Machine-learning estimates, not calculations

I4/mmm In(110) on I4/mcm Zr2Si(001); surrogate r2SCAN+rVV10; work of separation: 2.63 J/m²
trigonal HfTe2(0001) on a loellingite FeAs2(010) substrate; surrogate r2SCAN+rVV10 (remark: this method failed a lab check: work of separation); work of separation: 0.29 J/m²
tetragonal TiAl3(001) on a cubic RuS2(100) substrate; surrogate r2SCAN+rVV10 (remark: this method failed a lab check: work of separation); work of separation: 3.14 J/m²
P63/mmc K3P(10-10) on F-43m VFeSb(110); surrogate r2SCAN+rVV10; work of separation: 1.02 J/m²
Rh(111)/YTaO4(−111); surrogate r2SCAN+rVV10 (remark: this method failed a lab check: a work of adhesion's change between two substrates); work of separation: 1.17 J/m²
Sr(111)/MoSi-ended Mo3Si(001); surrogate r2SCAN+rVV10 (remark: this method has passed no lab check, and failed one on pairs that react); work of separation: 2.03 J/m²
fcc Pb(110) on an orthorhombic Y3TaO7(100) substrate; surrogate r2SCAN+rVV10 (remark: this method failed a lab check: work of separation); work of separation: 0.66 J/m²
Fm-3m Al(100) on Im-3m Nb(100); surrogate r2SCAN+rVV10; work of separation: 3.91 J/m²
Cmcm LaRh(111) on Fm-3m SrO(100); surrogate r2SCAN+rVV10 (remark: this method failed a lab check: work of separation); work of separation: 1.04 J/m²
B20 PdGa(110) on a tetragonal CoSn2(100) substrate; surrogate r2SCAN+rVV10; work of separation: 2.24 J/m²
A15 Nb3Au(100) on a cubic BaO(100) substrate; surrogate r2SCAN+rVV10 (remark: this method failed a lab check: work of separation); work of separation: 1.57 J/m²
rhombohedral NaLuS2(10-14) on a cubic InSb(110) substrate; surrogate r2SCAN+rVV10; work of separation: 0.3 J/m²
WC-type MoP(0001) on a hexagonal perovskite Ba5Nb4O15(0001) substrate; surrogate r2SCAN+rVV10 (remark: this method failed a lab check: work of separation); work of separation: 1.51 J/m²
Ni(111) on SiO2(111) (α-cristobalite structure); surrogate r2SCAN+rVV10 (remark: this method failed a lab check: a work of adhesion's change between two substrates); work of separation: 0.97 J/m²
orthorhombic LaRh(010) on a cubic CuBr(100) substrate; surrogate r2SCAN+rVV10 (remark: this method failed a lab check: work of separation); work of separation: 1.7 J/m²
C15 ScNi2(110) on a hexagonal TlInS2(0001) substrate; surrogate r2SCAN+rVV10 (remark: this method failed a lab check: work of separation); work of separation: 1.55 J/m²